Estimates, from a fitted model

Columns: ML-estimated Debye temperature [K]; ML-estimated highest phonon frequency [cm⁻¹]; ML-estimated mean atomic volume [Å³]; ML-estimated temperature of fusion [K]
InFeSbAs = 234, 246, 22.0, 1000
AlW4Li4S4 = 314, 530, 15.65, 1600
SrCu2Sb0.82As1.18 = 232, 196, 20.5, 1200
ZrNbCr = 298, 307, 17.80, 1900
Sc6Er4.6Y0.4Te [C2/m] = 240, 204, 26.8, 1600
Ba2MnCo2As2O2 = 274, 457, 18.60, 1500
Mo0.4Ir0.6O2 = 426, 773, 10.79, 1700
LaNi4Ge12 = 329, 273, 16.83, 1200
Re2Ni2SnTe6 = 168, 251, 23.8, 1100
CeAl2P2 = 360, 423, 21.8, 1800
DyBi0.96Ag0.04Li = 211, 309, 24.1, 1600
Li2BaZn(PO4)2 = 449, 1145, 11.85, 1400
TiNiGe3 = 376, 312, 15.32, 1200
Hg3PI6Br3 = 95.7, 348, 37.5, 440
SrCo5P3 [Cmcm, No. 63] = 444, 425, 13.29, 1600
CaMgCu = 293, 257, 23.3, 830
SrCuGe = 264, 216, 23.5, 1200
GdTiNi2 = 250, 234, 16.60, 1300
Cu5SiC2 = 367, 729, 11.36, 1300
Al1.01Ge0.4703Si0.0248Ni0.495 = 431, 371, 15.08, 1200
Ho2CoC4 = 443, 1238, 12.66, 1900
BaInNi4S7 = 288, 390, 18.76, 1400
Sr3NiCrO6 = 406, 675, 13.16, 1900
Na2TeH10P2O14 = 398, 2930, 10.02, 690